# Learned estimates of DFT results (not first-principles results)

We ran ML-r²SCAN on ZnTi6Rh (No. 123) and found that its width of the hyperbolic region is 0.00 eV.
When AgCa2Si (No. 11) is calculated with ML-r²SCAN, the width of the hyperbolic region is 0.04 eV.
We ran ML-r²SCAN on Rh2Sn6Cu2Y (No. 121) and found that its width of the hyperbolic region is 0.00 eV.
When Ga2CuCa8 (No. 12) is calculated with ML-r²SCAN, the width of the hyperbolic region is 0.00 eV.